Surrogate-model predictions

ilmenite-type CaSnO₃(0001) with a cubic ZnS(110) overlayer by surrogate r2SCAN+rVV10 → interface separation energy 0.4 J/m^2
SrSnO₃(001) with a cubic La₂O₃(110) overlayer by surrogate r2SCAN+rVV10 → interface separation energy 1.8 J/m^2
Sr-terminated orthorhombic perovskite-structured SrZrO₃(010) with a Co(0001) overlayer by surrogate r2SCAN+rVV10 (remark: this method failed a lab check: a work of adhesion's change between two substrates) → work of interfacial separation per unit area 1.2 J/m^2
R-3c Ni3C(10-14) on Fm-3m ZrN(100) by surrogate r2SCAN+rVV10 → interface separation energy 3.4 J/m^2
F-43m AlAs(110) on Pnma LaInO3(001) by surrogate r2SCAN+rVV10 → interface separation energy 2 J/m^2
Mg₃NF₃(100) with a Cu₂O(110) overlayer by surrogate r2SCAN+rVV10 → interface separation energy 1.7 J/m^2
RbTmS₂(0001) with a Tl₂PtCl₆(111) overlayer by surrogate r2SCAN+rVV10 → interface separation energy 0.4 J/m^2
TiSi₂(001) (Cmcm) with a V₂C(010) overlayer by surrogate r2SCAN+rVV10 → interface separation energy 3.7 J/m^2
P63/mmc WB2(0001) on R3c BiAlO3(11-20) by surrogate r2SCAN+rVV10 (remark: this method failed a lab check: work of separation) → interface separation energy 3.7 J/m^2
P42/mnm MoO2(101) on I4/mcm Ta5Si3(101) by surrogate r2SCAN+rVV10 → interface separation energy 3.5 J/m^2
LaGaO₃(100) with a Pd₄Se(110) overlayer by surrogate r2SCAN+rVV10 (remark: this method failed a lab check: work of separation) → interface separation energy 1.6 J/m^2
MgAl₂Se₄(0001) with a RbLuSe₂(101̄4) overlayer by surrogate r2SCAN+rVV10 → interface separation energy 0.2 J/m^2
InI(010) with a Re(0001) overlayer by surrogate r2SCAN+rVV10 (remark: this method failed a lab check: work of separation) → interface separation energy 1.3 J/m^2
CoGe(001) with a Pt₂Si(101) overlayer by surrogate r2SCAN+rVV10 → interface separation energy 3.2 J/m^2
TiNiSn(110) with an YbHg(110) overlayer by surrogate r2SCAN+rVV10 (remark: this method failed a lab check: work of separation) → interface separation energy 2.4 J/m^2
GdTaO₄(010) with a NdMg₂(110) overlayer by surrogate r2SCAN+rVV10 (remark: this method failed a lab check: work of separation) → interface separation energy 1.3 J/m^2
Cu₆Sn₅(001) with a Mo₂B(001) overlayer by surrogate r2SCAN+rVV10 → interface separation energy 3.2 J/m^2
Fm-3m TbTe(100) on I-42d AgAlSe2(101) by surrogate r2SCAN+rVV10 (remark: this method failed a lab check: work of separation) → interface separation energy 0.9 J/m^2
CrB-structured TaB(101) with a CuZn(110) overlayer by surrogate r2SCAN+rVV10 (remark: this method has passed no lab check, and failed one on pairs that react) → work of interfacial separation per unit area 3.3 J/m^2
CsCl(110) with a Th₂N₂Te(103) overlayer by surrogate r2SCAN+rVV10 → interface separation energy 0.4 J/m^2
InSb(111)A with a VRh₃(111) overlayer by surrogate r2SCAN+rVV10 (remark: this method failed a lab check: work of separation) → interface separation energy 2.6 J/m^2
ZrSiS(001) with a TbZn(111) overlayer by surrogate r2SCAN+rVV10 → interface separation energy 1.9 J/m^2
GaAs(100) with a ScAl₃(110) overlayer by surrogate r2SCAN+rVV10 (remark: this method failed a lab check: work of separation) → interface separation energy 2 J/m^2
AlGaN₂(010) [wurtzite (10-10)] with a CaPtO₃(001) overlayer by surrogate r2SCAN+rVV10 → interface separation energy 1.8 J/m^2